- non-crystalline P5S81Te14: ML-r2SCAN+rVV10 (remark: a learned potential made the glass) average coordination number 2.2
- non-crystalline Ga32Sb27Se27Si14: ML-r2SCAN+rVV10 (remark: a learned potential made the glass) average coordination number 3.5
- amorphous Bi51S41Se8: ML-r2SCAN+rVV10 (remark: a learned potential made the glass) average coordination number 3.6
- a-B18Fe72Ni10: ML-DFT-r2SCAN (remark: a learned potential made the glass) average coordination number 12.2
- non-crystalline H0.6B0.15N0.15C0.1 (ρ = 2.322 g/cm³): ML-r2SCAN+rVV10 (remark: a learned potential made the glass; the potential biases the coordination) average coordination number 4.1
- amorphous Si30C40N19Ta11 at 2.024 g/cm³: ML-r2SCAN+rVV10 (remark: a learned potential made the glass; the potential biases the coordination) average coordination number 3.4
- non-crystalline S41Si21Te38: ML-r2SCAN+rVV10 (remark: a learned potential made the glass) average coordination number 2.5
- non-crystalline In3Se75Sn22: ML-r2SCAN+rVV10 (remark: a learned potential made the glass) average coordination number 2.8
- amorphous Fe59B31Hf10: ML-DFT-r2SCAN (remark: a learned potential made the glass) average coordination number 11.7
- amorphous Ni27Zr19Ti40P14: ML-DFT-r2SCAN (remark: a learned potential made the glass) average coordination number 11.9
- non-crystalline S31Sb16Se53: ML-r2SCAN+rVV10 (remark: a learned potential made the glass) average coordination number 2.2
- non-crystalline C62O8Si30 (ρ = 2.831 g/cm³): ML-r2SCAN+rVV10 (remark: a learned potential made the glass; the potential biases the coordination) average coordination number 3.5
- amorphous C41Co47N12 at 2.506 g/cm³: ML-r2SCAN+rVV10 (remark: a learned potential made the glass; the potential biases the coordination) average coordination number 5.6
- non-crystalline Ga12Ge39Te49: ML-r2SCAN+rVV10 (remark: a learned potential made the glass) average coordination number 3.1
- non-crystalline Sb45Se26Zr29: ML-r2SCAN+rVV10 (remark: a learned potential made the glass) average coordination number 5.5
- non-crystalline As25Ge22Se29Te24: ML-r2SCAN+rVV10 (remark: a learned potential made the glass) average coordination number 2.7
- a-Ni14W86: ML-DFT-r2SCAN (remark: a learned potential made the glass) average coordination number 12.7
- non-crystalline Ge36Se58Zn6: ML-r2SCAN+rVV10 (remark: a learned potential made the glass) average coordination number 2.9
- amorphous Co59B23Ni18: ML-DFT-r2SCAN (remark: a learned potential made the glass) average coordination number 12.1
- non-crystalline N24O7Si69 (ρ = 2.577 g/cm³): ML-r2SCAN+rVV10 (remark: a learned potential made the glass; the potential biases the coordination) average coordination number 3.6
- non-crystalline B51W49 (ρ = 2.407 g/cm³): ML-r2SCAN+rVV10 (remark: a learned potential made the glass; the potential biases the coordination) average coordination number 7.2
- a-Co67Si33: ML-DFT-r2SCAN (remark: a learned potential made the glass) average coordination number 12.1
- amorphous Ge13Te75Se12: ML-r2SCAN+rVV10 (remark: a learned potential made the glass) average coordination number 2.4
- a-Ga45In17Sb38: ML-r2SCAN+rVV10 (remark: a learned potential made the glass) average coordination number 4.6